Machine-learning estimates, not calculations

ML-predicted r2SCAN run on ZnSe in F-43m, As_Se–V_Se pair [-1], zinc-blende finished: migration enthalpy = 2.34 eV
ML-HSE06 run on 4H-SiC in P63mc, K interstitial as a nearest neighbour of a vacant C site (remark: shallow levels aren't counted) finished: energy of the 0/-1 transition below the conduction band bottom = 0.97 eV